Machine-learning estimates, not calculations

Q: What does surrogate DFT-HSE06 give for P on O's site next to Sr on Hf's site in HfO2 (Pca21)?
A: The pairing energy for neutral defects (energy released on pairing) is 3.94 eV.

Task: estimate the surrogate DFT-HSE06 result for the (Va_Si + Ni_i) complex in silicon.
Answer: pairing energy for (Va_Si–Ni_i)• formed from Va_Si• + Ni_i× (energy released on pairing) 1.3 eV

Task: estimate the surrogate DFT-HSE06 result for the (B_Al + Li_Al) complex in α-alumina.
Answer: pairing energy for (B_Al–Li_Al)• formed from B_Al• + Li_Al× (energy released on pairing) 1.11 eV